Estimates for ideal, clean interfaces

We ran ML-estimated r²SCAN+rVV10 on the interface between Rh (001) and Zr-terminated aluminium diboride-structured ZrB$_2$ (0001) (remark: this method has passed no lab check, and failed one on pairs that react) and found that its work of separation is 6.3 J/m^2.

When tetragonal Mo$_3$B$_2$ (110) on trigonal BaMg$_2$P$_2$ (10$\bar{1}$1) is calculated with ML-estimated r²SCAN+rVV10 (remark: this method failed a lab check: work of separation), the work of separation is 1.99 J/m^2.

When Fe2P-type Pd$_2$Si (0001) on hexagonal WN (0001) is calculated with ML-estimated r²SCAN+rVV10, the work of separation is 4.25 J/m^2.

We ran ML-estimated r²SCAN+rVV10 on cubic Laves phase ScNi$_2$ (100) on cubic Laves phase HfMo$_2$ (100) and found that its work of separation is 4.39 J/m^2.

When cubic Ir (100) on tetragonal BaMoO$_4$ (101) is calculated with ML-estimated r²SCAN+rVV10 (remark: this method failed a lab check: work of separation), the work of separation is 0.85 J/m^2.

We ran ML-estimated r²SCAN+rVV10 on scheelite HfGeO$_4$ (112) on rhombohedral RbLuSe$_2$ (0001) and found that its work of separation is 0.55 J/m^2.

We ran ML-estimated r²SCAN+rVV10 on Cmcm YGe(111) on Fm-3m Cu(110) and found that its work of separation is 2.6 J/m^2.

When Ru(0001) on CaCO3(10−14) (calcite structure) is calculated with ML-estimated r²SCAN+rVV10 (remark: this method failed a lab check: a work of adhesion's change between two substrates), the work of separation is 0.85 J/m^2.

When P6/mmm TiB2(0001) on P4/mmm TiAl(110) is calculated with ML-estimated r²SCAN+rVV10, the work of separation is 5.03 J/m^2.

We ran ML-estimated r²SCAN+rVV10 on cubic YB$_{12}$ (110) on hexagonal WC (10$\bar{1}$0) and found that its work of separation is 4.31 J/m^2.

When Pm-3m ThTe(111) on P63/m Nb3S4(10-10) is calculated with ML-estimated r²SCAN+rVV10, the work of separation is 2.15 J/m^2.

We ran ML-estimated r²SCAN+rVV10 on face-centered cubic Au (100) on rhombohedral AgScO$_2$ (01$\bar{1}$2) (remark: this method failed a lab check: work of separation) and found that its work of separation is 1.08 J/m^2.

We ran ML-estimated r²SCAN+rVV10 on D8m V$_5$Si$_3$ (110) on rhombohedral RbTbSe$_2$ (10$\bar{1}$4) (remark: this method failed a lab check: work of separation) and found that its work of separation is 1.32 J/m^2.

When tetragonal ThOS (001) on orthorhombic CaZrO$_3$ (010) is calculated with ML-estimated r²SCAN+rVV10, the work of separation is 0.98 J/m^2.

When I4/mmm Ba4Sb2O(101) on I-42d CuInS2(103) is calculated with ML-estimated r²SCAN+rVV10, the work of separation is 1.51 J/m^2.

When V(110) on Mo2C(110) (ζ-Fe2N structure) is calculated with ML-estimated r²SCAN+rVV10 (remark: this method has passed no lab check, and failed one on pairs that react), the work of separation is 5.04 J/m^2.

We ran ML-estimated r²SCAN+rVV10 on cubic LaRu$_2$ (111) on orthorhombic BaPd (010) and found that its work of separation is 1.49 J/m^2.

We ran ML-estimated r²SCAN+rVV10 on cubic LaMg$_2$ (111) on tetragonal Hf$_2$Ge (112) and found that its work of separation is 2.57 J/m^2.

We ran ML-estimated r²SCAN+rVV10 on hexagonal WSe$_2$ (0001) on rhombohedral CuAlO$_2$ (01$\bar{1}$2) and found that its work of separation is 0.4 J/m^2.

We ran ML-estimated r²SCAN+rVV10 on hexagonal Ru (10$\bar{1}$0) on orthorhombic K$_2$PtS$_2$ (011) (remark: this method failed a lab check: work of separation) and found that its work of separation is 1.2 J/m^2.

When tetragonal Ba$_4$Sb$_2$O (001) on cubic RbCl (100) is calculated with ML-estimated r²SCAN+rVV10, the work of separation is 0.25 J/m^2.

When cubic NiMnSb (110) on monoclinic Nb$_2$Se (100) is calculated with ML-estimated r²SCAN+rVV10, the work of separation is 1.84 J/m^2.

We ran ML-estimated r²SCAN+rVV10 on CsCl-type ErMg (111) on tetragonal Zr$_2$Ni (110) and found that its work of separation is 3.46 J/m^2.

When P63/mmc Ti3Al(10-10) on Imm2 Cu2GeTe3(121) is calculated with ML-estimated r²SCAN+rVV10, the work of separation is 2.96 J/m^2.

When tetragonal TiGa$_3$ (001) on hcp Er (0001) is calculated with ML-estimated r²SCAN+rVV10, the work of separation is 3.16 J/m^2.

When tetragonal TiGa$_3$ (112) on hexagonal AlN (11$\bar{2}$0) is calculated with ML-estimated r²SCAN+rVV10 (remark: this method failed a lab check: work of separation), the work of separation is 2.14 J/m^2.

We ran ML-estimated r²SCAN+rVV10 on tetragonal Sn (100) on rhombohedral CuRhO$_2$ (10$\bar{1}$1) (remark: this method failed a lab check: work of separation) and found that its work of separation is 2.08 J/m^2.

We ran ML-estimated r²SCAN+rVV10 on body-centered cubic Nb (111) on orthorhombic CaCl$_2$ (110) (remark: this method failed a lab check: work of separation) and found that its work of separation is 0.82 J/m^2.

We ran ML-estimated r²SCAN+rVV10 on cubic SrSe (100) on loellingite FeAs$_2$ (101) and found that its work of separation is 0.76 J/m^2.

When tetragonal Pt$_3$Ge (101) on cubic ZnSe (110) is calculated with ML-estimated r²SCAN+rVV10 (remark: this method failed a lab check: work of separation), the work of separation is 1.16 J/m^2.

We ran ML-estimated r²SCAN+rVV10 on Cmcm CaAg(010) on P63/m LaBr3(10-10) (remark: this method failed a lab check: work of separation) and found that its work of separation is 0.59 J/m^2.

When hexagonal LaZn$_5$ (10$\bar{1}$0) on tetragonal YB$_4$ (100) is calculated with ML-estimated r²SCAN+rVV10, the work of separation is 2.47 J/m^2.